According to ML-DFT (r2SCAN), Y12Fe6Ga (Im-3, cubic) has a θ_Debye of 254 K. According to ML-DFT (r2SCAN), Sr4Ca2Ag15Bi3S18 (C2/m, monoclinic) has a θ_Debye of 221 K. According to ML-DFT (r2SCAN), Pt3AgSn4 (P-31m, trigonal) has a θ_Debye of 206 K. According to ML-DFT (r2SCAN), Hf3MnY2 (Fmm2, orthorhombic) has a θ_Debye of 235 K. According to ML-r²SCAN+rVV10, Ag2InAlTe4 (I-42m) has a θ_Debye of 168 K. According to ML-DFT (r2SCAN), La3Cu2Pd2Si4 (Immm, orthorhombic) has a θ_Debye of 338 K. According to ML-r²SCAN+U, CaZnCdF6 (C2/c, monoclinic) has a θ_Debye of 344 K. According to ML-r²SCAN+rVV10, TlSnS4 (P21/c) has a θ_Debye of 184 K. According to ML-DFT (r2SCAN), Mn2Ni3Ga (P63/mmc, hexagonal) has a θ_Debye of 449 K. At the ML-DFT (r2SCAN) level, Au2Si3Bi (Cmcm, orthorhombic) shows a θ_Debye of 207 K. At the ML-DFT (r2SCAN) level, Sr3B13C (P4/mmm, tetragonal) shows a θ_Debye of 867 K. At the ML-DFT (r2SCAN) level, Sc3CaC4 (Immm, orthorhombic) shows a θ_Debye of 695 K. At the ML-DFT (r2SCAN) level, Ce3V2B18W3 (P42/mmc) shows a θ_Debye of 760 K. At the ML-r²SCAN+U+rVV10 level, CsRbMnSnCl6 (Ccc2, orthorhombic) shows a θ_Debye of 182 K. At the ML-DFT (r2SCAN) level, ordered YMg0.75Zn0.25 (P4/mmm, tetragonal) shows a θ_Debye of 296 K. According to ML-DFT (r2SCAN), BaGa4O7 (Pmn21, orthorhombic) has a θ_Debye of 321 K. According to ML-DFT (r2SCAN), Y2Ge2Zn (Immm, orthorhombic) has a θ_Debye of 354 K. At the ML-r²SCAN+rVV10 level, Y3Ge3Cl2 (C2/m, monoclinic) shows a θ_Debye of 326 K. According to ML-DFT (r2SCAN), La8MnAl3Ga4Ag16 (P-3m1, trigonal) has a θ_Debye of 203 K. According to ML-r²SCAN+rVV10, La2TiTe4 (C2/m, monoclinic) has a θ_Debye of 196 K. At the ML-DFT (r2SCAN) level, Mg4TaZr3N8 (R-3m) shows a θ_Debye of 717 K. At the ML-DFT (r2SCAN) level, Na3Y(CO3)3 (Ama2, orthorhombic) shows a θ_Debye of 489 K. At the ML-DFT (r2SCAN) level, Sr2Mg4GaGe3 (P-4m2, tetragonal) shows a θ_Debye of 314 K. At the ML-DFT (r2SCAN) level, Ba2TaN3 (C2/c, monoclinic) shows a θ_Debye of 271 K.